Rough figures, taken from calculations and perturbed at random

approximate HSE06 gives In substituting for Ga and one Ca atom in place of a host Ga atom on neighbouring sites in wurtzite GaN a transition level above valence band (+1/0) of 0.63 eV.
approximate HSE06 gives Sn on Hf's site next to W on Hf's site in baddeleyite-type HfO2 a binding energy for Sn_Hf(0) + W_Hf(+1) → Sn_Hf–W_Hf(+1) of 0.29 eV.